# Estimates from a network trained on simulations for known or invented materials (not calculations)

When CuPd(110) deposited on Y2SiO5(−111) (X2 oxyorthosilicate type) is calculated with ML-r2SCAN+rVV10 with HSE06 band edges, the ΦBn is 3.42 eV.
We ran ML-r2SCAN+rVV10 with HSE06 band edges on Zr(0001) deposited on LaAlO3(11−20) (rhombohedral perovskite type) and found that its ΦBn is 0.99 eV.
We ran ML-r2SCAN+rVV10 with HSE06 band edges on Li(110) deposited on Li-terminated LiAlO2(101) (γ-LiAlO2 type) and found that its ΦBn is 1.06 eV.
When Pd(001) on LaInO3(100) (orthorhombic perovskite structure) is calculated with ML-r2SCAN+rVV10 with HSE06 band edges, the ΦBn is 2.00 eV.
When Ir(001) deposited on LiF(110) (rock salt type) is calculated with ML-r2SCAN+rVV10 with HSE06 band edges, the ΦBn is 6.36 eV.
When Ti(0001) deposited on BaO(001) (rock salt type) is calculated with ML-r2SCAN+rVV10 with HSE06 band edges, the ΦBn is -0.13 eV.
We ran ML-r2SCAN+rVV10 with HSE06 band edges on Na(110) on V2O5(001) (shcherbinaite structure) and found that its ΦBn is 0.36 eV.
When Ni(001) deposited on BN(0001) (layered boron nitride structure) is calculated with ML-r2SCAN+rVV10 with HSE06 band edges, the ΦBn is 2.82 eV.
We ran ML-r2SCAN+rVV10 with HSE06 band edges on Sb(0001) deposited on SnO(001) (litharge type) and found that its ΦBn is -0.08 eV.
We ran ML-r2SCAN+rVV10 with HSE06 band edges on Y(0001) deposited on CeO2(111) (fluorite type) and found that its ΦBn is 0.69 eV.
We ran ML-r2SCAN+rVV10 with HSE06 band edges on Na(110) on PbF2(111) (fluorite structure) and found that its ΦBn is 1.06 eV.
When Cd(0001) deposited on KBr(001) (rock salt type) is calculated with ML-r2SCAN+rVV10 with HSE06 band edges, the ΦBn is 2.37 eV.
When Ag(111) deposited on CaMoO4(112) (scheelite type) is calculated with ML-r2SCAN+rVV10 with HSE06 band edges, the ΦBn is 0.74 eV.
We ran ML-r2SCAN+rVV10 with HSE06 band edges on Sb(0001) deposited on CuAlO2(01−12) (delafossite type) and found that its ΦBn is 1.86 eV.
When Ca(001) deposited on MgCO3(10−14) (calcite type) is calculated with ML-r2SCAN+rVV10 with HSE06 band edges, the ΦBn is 1.33 eV.
When Cu(001) on LiTaO3(10−10) (lithium niobate structure) is calculated with ML-r2SCAN+rVV10 with HSE06 band edges, the ΦBn is 1.31 eV.
When TiAl(101) deposited on K-terminated KMgF3(001) (cubic perovskite type) is calculated with ML-r2SCAN+rVV10 with HSE06 band edges, the ΦBn is 3.34 eV.
When Ru(0001) on BaWO4(001) (scheelite structure) is calculated with ML-r2SCAN+rVV10 with HSE06 band edges, the ΦBn is 2.04 eV.
We ran ML-r2SCAN+rVV10 with HSE06 band edges on Ir(001) deposited on KBr(001) (rock salt type) and found that its ΦBn is 2.58 eV.
We ran ML-r2SCAN+rVV10 with HSE06 band edges on Ga(010) deposited on ZnO(10−10) (wurtzite type) and found that its ΦBn is -0.09 eV.
We ran ML-r2SCAN+rVV10 with HSE06 band edges on Re(0001) deposited on ThO2(110) (fluorite type) and found that its ΦBn is 2.77 eV.
We ran ML-r2SCAN+rVV10 with HSE06 band edges on Tl(0001) deposited on Ga2O3(0001) (corundum structure) and found that its ΦBn is 1.37 eV.
We ran ML-r2SCAN+rVV10 with HSE06 band edges on Ir(001) deposited on NaF(110) (rock salt type) and found that its ΦBn is 3.98 eV.
When Na(110) on MgAl2O4(001) (spinel structure) is calculated with ML-r2SCAN+rVV10 with HSE06 band edges, the ΦBn is 1.74 eV.
When Pb(111) deposited on ZnTiO3(0001) (ilmenite type) is calculated with ML-r2SCAN+rVV10 with HSE06 band edges, the ΦBn is 1.83 eV.
When Ni(111) deposited on Ga2O3(11−20) (corundum structure) is calculated with ML-r2SCAN+rVV10 with HSE06 band edges, the ΦBn is 0.95 eV.
When NiAl(110) on Bi2O3(010) (bismite structure) is calculated with ML-r2SCAN+rVV10 with HSE06 band edges, the ΦBn is 1.05 eV.
When Ce(001) deposited on La2SiO5(100) (X1 oxyorthosilicate type) is calculated with ML-r2SCAN+rVV10 with HSE06 band edges, the ΦBn is 1.44 eV.
We ran ML-r2SCAN+rVV10 with HSE06 band edges on Cu(111) deposited on LiYF4(101) (scheelite type) and found that its ΦBn is 4.34 eV.
When Pd(111) on C(001) (diamond structure) is calculated with ML-r2SCAN+rVV10 with HSE06 band edges, the ΦBn is 4.44 eV.
When CuAu(101) deposited on HfO2(110) (polar orthorhombic hafnia structure) is calculated with ML-r2SCAN+rVV10 with HSE06 band edges, the ΦBn is 3.05 eV.
When CuPd(110) on C(110) (diamond structure) is calculated with ML-r2SCAN+rVV10 with HSE06 band edges, the ΦBn is 4.09 eV.